Calculated results with some random noise added

- monoclinic HfO2 (P2_1/c), C replacing O next to Mg replacing Hf: approximate HSE pair binding energy (positive = bound) for (C_O-Mg_Hf)^2+ from C_O^4+ + Mg_Hf^2- 3.77 eV
- tetragonal SrTiO3 (I4/mcm), Ga hopping between interstitial positions, q=+3: approximate r²SCAN migration barrier in all three dimensions 0.25 eV
- MgO (Fm-3m), Pt migration by the interstitial mechanism, rock-salt, charge +2: approximate r²SCAN migration barrier in all three dimensions 0.6 eV
- Ge, Sb hopping between interstitial positions, q=+1: approximate r²SCAN migration barrier in all three dimensions 0.75 eV
- 4H-SiC, Sc replacing Si next to Sc replacing Si: approximate HSE pair binding energy (positive = bound) for neutral defects -0.19 eV
- HfZrO4 (Pc), La replacing Zr next to N replacing O, an ordered alloy: approximate HSE transition level ε(2+/1+) measured from the VBM 2 eV
- Si (Fd-3m), Ti migration by the interstitial mechanism, diamond-cubic, charge 0, unpaired electrons: 2: approximate r²SCAN migration barrier in all three dimensions 2.08 eV
- InGaZnO4 (P2/m), Sn replacing In next to Sn replacing In, an ordered alloy: approximate HSE pair binding energy (positive = bound) for neutral defects -0.56 eV
- bixbyite In2O3, Ga replacing In next to a native O interstitial: approximate HSE pair binding energy (positive = bound) for (Ga_In-O_i)^2+ from Ga_In^0 + O_i^2+ 0.39 eV
- sapphire (Al2O3), C replacing Al next to Cl replacing O: approximate HSE (remark: C_Al–Cl_O(-3) has rearranged away from the named sites; C_Al–Cl_O(-4) can rearrange into a lower defect; C_Al–Cl_O(-4) has rearranged away from the named sites; C_Al–Cl_O(-4) may not be converged; C_Al–Cl_O can rearrange into a lower defect) transition level ε(3-/4-) measured from the VBM 6.81 eV
- GaN, Fe replacing Ga next to a Ga vacancy: approximate HSE pair binding energy (positive = bound) for neutral defects 0.28 eV
- m-ZrO2, Ge replacing Zr next to Nb replacing Zr: approximate HSE transition level ε(1-/2-) measured down from the CBM 0.51 eV
- monoclinic Ga2O3, Be replacing Ga next to F replacing O: approximate HSE transition level ε(1+/0) measured from the VBM 0.54 eV
- C (Fd-3m), Ga migration by the interstitial mechanism, diamond-cubic, charge +1: approximate r²SCAN ΔE_m ([0 1 1] direction) 3.6 eV
- GaAs, Cu replacing Ga next to Si replacing Ga: approximate HSE pair binding energy (positive = bound) for (Cu_Ga-Si_Ga)^0 from Cu_Ga^1- + Si_Ga^1+ 0.54 eV
- α-quartz SiO2, C replacing O: approximate HSE transition level ε(2+/0) measured from the VBM 2.37 eV
- 2H-MoS2 (P63/mmc), F on S's site next to O on S's site: approximate HSE pair binding energy (positive = bound) for neutral defects -0.19 eV
- A-La2O3, F replacing O next to a La vacancy: approximate HSE (remark: the host may rearrange around F_O–v_La(0); F_O–v_La can rearrange into a lower defect; the host may rearrange around v_La(-1)) pair binding energy (positive = bound) for (F_O-V_La)^0 from F_O^1+ + V_La^1- 0.63 eV
- zinc-blende GaSb (F-43m), Be on Ga's site next to interstitial H: approximate HSE pair binding energy (positive = bound) for (Be_Ga-H_i)^0 from Be_Ga^1- + H_i^1+ 0.37 eV
- SiGe (F-43m), Be migration by the interstitial mechanism, ordered zinc-blende, charge +2: approximate r²SCAN migration barrier in all three dimensions 0.35 eV
- BN (F-43m), O on N's site next to O on N's site: approximate HSE pair binding energy (positive = bound) for Fermi energy at the conduction band edge 0.99 eV
- AlN, C replacing N next to Ca replacing Al: approximate HSE (remark: C_N–Ca_Al(+4) may not be converged) pair binding energy (positive = bound) for (C_N-Ca_Al)^4+ from C_N^3+ + Ca_Al^1+ 3.41 eV
- InP, Ga hopping between interstitial positions, q=+3: approximate r²SCAN migration barrier in all three dimensions 1.4 eV